Estimates, from a fitted model

# ML-estimated Young's modulus E [GPa]; ML-estimated bulk modulus [GPa]; ML-estimated Debye temperature [K]
Pm-3n Cu3Ga = 126 130 321
As(AgB)₂ = 96 85 262
samarium iron gallium germanide Sm₄FeGa₁₀.₃₉Ge₁.₆₁ = 119 82 299
Nb0.81Ni0.19 = 154 193 305
intermetallic TaGa₂ = 192 130 328
Cr0.8Ni0.2Ge = 188 131 444
Ti₀.₅₄Ta₀.₂₂Nb₀.₁₄₄Zr₀.₀₉₆C = 488 258 722
intermetallic Ce₂CoAl₈ (P4/mmm) = 135 85 399